Estimates, from a fitted model

Columns: ML-estimated Young modulus [GPa]; ML-estimated modulus of rigidity [gigapascals]
hexagonal Nb2.52Mn0.48 (space group P63/mmc) 140 48.6
Sr2Mn3CdN4 150 59
ZrSiNiB4O11 240 93
Zr2Ca8Ta9N 80 32.0
Al0.12NTi0.88 450 185
Si2CoNi 250 95
Ti0.91In0.09 130 48.4
MnYb 61 25.3